This document contains no calculations or measurements, only machine-learned estimates of what each named method would give. Some random noise has been added.

Result for the Ta (110)/BaO (110) interface after the addition of a sheet density of 4.6e14 nitrogen atoms per cm² (remark: this method failed a lab check: a work of adhesion's change between two substrates), estimated r2SCAN+rVV10 level, interfacial work of separation: 1.8 J/m².
At the estimated r2SCAN level, the interface segregation energy (referenced to the dopant inside the semiconductor, negative if the best interface site attracts it) for the Cl_i defect at the interface of ErSi on Si (110) (remark: an idealized interface) is -4.4 eV.
Checked the estimated HSE06 E_bind for neutral pair from neutral constituents (positive means attraction) for Sc on Si's site next to interstitial S in 3C-SiC (F-43m) and got 1.7 eV.
Our estimated r2SCAN+rVV10 estimate of the relaxed separation work (lower of the values for leaving the impurity on the film or on the substrate) for Au (111) on Nb-ended NbB2 (0001) with hydrogen at a coverage of 3/4 ML where the two meet (remark: this method has passed no lab check, and failed one on pairs that react) is 2.0 J/m².
Within estimated HSE06, the binding energy (positive if they attract) (between neutral defects) for Pt on Si's site next to interstitial Pd in diamond cubic Si (Fd-3m) comes to about 1.57 eV.
Within estimated HSE06, the binding energy (positive if they attract) (between neutral defects) for a Sb dopant on a Se site neighboring a S dopant on a Se site (SbSe–SSe) in ZnSe comes to 0.5 eV.
Modelling Li on Ga's site next to interstitial Ag in zinc-blende GaAs (F-43m) with estimated HSE06, one finds that the pairing energy for neutral defects (> 0 is attractive) is 2.4 eV.
The E$_b$ for neutral pair from neutral constituents (positive if bound) for the (Hf$_{i}$–Zn$_{i}$) defect complex in zincblende SiC, according to estimated HSE06, is 1.20 eV.
The table lists the estimated HSE06 binding energy (neutral pair from neutral constituents, positive = bound) for a substitutional Br impurity complexed with a substitutional Hf impurity (BrGe–HfGe) in germanium (Ge) as 2.54 eV.
